# Predictions of a model fitted to DFT for possibly hypothetical materials

- tetragonal ReRu2Ir5 in P4/mmm, tetragonal: ML-r2SCAN hyperbolic window width 0.00 eV
- Ti2Co5NiSn in I4/mmm: ML-r2SCAN hyperbolic window width 0.00 eV
- Ca14Si8Ni3PRh7 in I4/mmm: ML-r2SCAN hyperbolic window width 0.00 eV
- monoclinic Ca4RhB in C2/c, monoclinic: ML-r2SCAN hyperbolic window width 0.00 eV
- CaIrNiSn in Amm2: ML-r2SCAN hyperbolic window width 0.00 eV
- orthorhombic RhIr2Zn8 in Immm, orthorhombic: ML-r2SCAN hyperbolic window width 0.00 eV
- trigonal FeCo3Ge6Mo2 in P-3m1, trigonal: ML-r2SCAN hyperbolic window width 0.00 eV
- tetragonal Zn7In2 in P4_2/mnm, tetragonal: ML-r2SCAN hyperbolic window width 0.00 eV
- ScHf2N3 in Immm: ML-r2SCAN hyperbolic window width 0.00 eV
- CsAmSe2 in R-3m: ML-r2SCAN+rVV10 hyperbolic window width 0.16 eV
- orthorhombic IrAlPb in Pmn2_1, orthorhombic: ML-r2SCAN hyperbolic window width 0.00 eV
- orthorhombic LaGa3Fe3Au5 in Cmmm, orthorhombic: ML-r2SCAN hyperbolic window width 0.00 eV
- orthorhombic Fe2BIr4PtRh4 in Pmma, orthorhombic: ML-r2SCAN hyperbolic window width 0.00 eV
- orthorhombic La2AuAs in Cmcm, orthorhombic: ML-r2SCAN hyperbolic window width 0.00 eV
- tetragonal LaMgZn8Ag4 in P422, tetragonal: ML-r2SCAN hyperbolic window width 0.00 eV
- tetragonal ZrTi2AuN in P4/mmm, tetragonal: ML-r2SCAN hyperbolic window width 0.00 eV
- tetragonal Ti3VAg2Se4S3 in I-42m, tetragonal: ML-r2SCAN hyperbolic window width 0.00 eV
- tetragonal CaCd4As2P in I4mm, tetragonal: ML-r2SCAN+rVV10 hyperbolic window width 0.16 eV
- orthorhombic MgTa2ZnCu2Ge6 in Ibam, orthorhombic: ML-r2SCAN hyperbolic window width 0.00 eV
- Hf2MgAu4In in R-3m: ML-r2SCAN hyperbolic window width 0.00 eV
- hexagonal S2Ge3Si in P6_3/mmc, hexagonal: ML-r2SCAN hyperbolic window width 0.00 eV
- orthorhombic LiZn5Rh3Au3 in Ima2, orthorhombic: ML-r2SCAN hyperbolic window width 0.00 eV
- GaGeMoAuO4 in I4mm: ML-r2SCAN hyperbolic window width 0.52 eV
- rhombohedral CoAuBe2 in R-3m, rhombohedral: ML-r2SCAN hyperbolic window width 0.00 eV